Values estimated by a neural network for materials that may not exist.

formula & symmetry & system & theory & remark & formation energy E$_f$ of the defect with charge +1 for a Fermi level at the top of the valence band [eV] \\
\hline
NbAu$_3$Te$_4$ & P-43m & interstitial hydrogen (H$_\text{i}$), at the defect's most favorable μ limit & ML-r2SCAN+rVV10 with HSE06 band edges & further charges may be stable & 1.5 \\